Estimates, from a fitted model

For each compound: ML-estimated fundamental band gap [eV]; ML-estimated Debye θ [K]
Cs₆Ho₂₁ITe₃₄ | 1.24 160
K2Hg3Ge2S7.9Se0.1 | 2.66 180
HfLiRbS₃ | 2.54 240
ordered HCaSrGeN₃ | 3.13 420
SrIn₂Se₃.₂₅Te₀.₇₅ | 2.00 190
Ge₀.₄C₀.₆VO₄ | 2.13 430
CeCsSnTe₄ | 1.10 120
ZnS0.95Se0.05 | 3.50 340
Cs₂MgSi₃Te₈ | 1.68 130
PbS₀.₆₇Se₀.₃₃ | 0.33 180
Li2Eu1.45Ta2.5Sb0.5O10 | 2.95 410
Au₂F₁₂HgPd₂ | 2.20 180
ordered Cs₁.₅K₀.₅Te | 3.15 100
Ag₂Bi₂In₂S₁₀W | 1.46 210
Rb2AgBi(IBr2)2 | 2.14 130
Li2GePbSe4 | 1.67 200
In₀.₉Al₀.₁CuS₂ | 1.59 280
KO₇S₂Ta | 4.44 280
MnO₅Se | 1.88 410
Bi₀.₃₄Dy₀.₆₆VO₄ | 2.76 360
Zn₀.₂₅Hg₀.₇₅Te | 0.19 150
Cs₂BaSi₀.₀₆Ge₀.₉₄Se₄ | 2.65 140
AsIn₃P₂ | 1.06 280
Ge₂Li₂MgO₆ | 5.76 540
Cd₀.₉₄Zn₀.₀₆Se | 1.76 190
CaGe₂O₇Sr₂ | 5.23 400
Cs2(N3)I | 4.75 130
Rb3Ga3Ge7Se20 | 2.28 190
Ca₃CoH₄N₄ | 2.16 440
LiGa₀.₇In₀.₃Te₂ | 1.82 190
HfS₁.₈Se₀.₂ | 1.64 230
ordered NaIn₀.₅Ga₀.₅S₂ | 3.15 240